{"compound": "MnFe3Ge8", "space_group": "P4/mmm", "system": "(110) surface", "method": "ML-r2SCAN meta-GGA", "work function [eV]": 4.4}
{"compound": "Y2NiPb", "space_group": "P21/m", "method": "ML-r2SCAN meta-GGA", "K0 [GPa]": 68}
{"compound": "C20H32CdN4O6S2(110) surface", "space_group": "P-1", "system": "from the bulk band edges", "method": "ML-r2SCAN+rVV10", "ionization energy [eV]": 5.8}
{"compound": "monolayer WSSe (S side down) on Ir(100)", "method": "ML-r2SCAN+rVV10 with HSE06 band edges", "remark": "this method failed a lab check", "Schottky barrier height for electrons [eV]": 0.8}
{"compound": "Ca2 Rh1 Sr1", "space_group": "Cmcm", "method": "ML-r2SCAN meta-GGA", "ΔHf [eV per atom]": -0.2}
{"compound": "BaSr4MgTe2O12", "space_group": "P1", "method": "ML-r2SCANh", "remark": "without LO-TO splitting", "highest-frequency Γ mode without LO–TO splitting [cm^-1]": 761}
{"compound": "TiSe2/ML PbI2", "method": "ML-r2SCAN+rVV10", "energy per unit area to separate the interface into unrelaxed slabs [J m⁻²]": 0.2}
{"compound": "Cu2 K1 Se4 V1(010) surface", "space_group": "Ama2", "method": "ML-r2SCAN meta-GGA", "ionization energy [eV]": 4.4}
{"compound": "71B2O3·29Y2O3 glass", "method": "ML-r2SCAN with HSE06's shift", "remark": "a learned potential made the glass; this method failed a lab check", "estimated Tauc gap [eV]": 6.7}
{"compound": "Ir1 Se2", "space_group": "P21/m", "system": "neutral V_Ir, Ir-rich limit", "method": "ML-r2SCAN+rVV10", "ΔEf [eV]": 1.8}
{"compound": "AuIn2(111)/ML MoTe2", "method": "ML-r2SCAN+rVV10", "energy per unit area to separate the interface into unrelaxed slabs [J m⁻²]": 0.5}
{"compound": "GaAs/Si0.28125Ge0.71875 heterostructure (substrate: Si0.90625Ge0.09375(001))", "method": "ML-HSE06 + spin-orbit coupling", "remark": "this method failed a lab check", "valence band offset of GaAs with respect to Si0.28125Ge0.71875 [eV]": -0.3}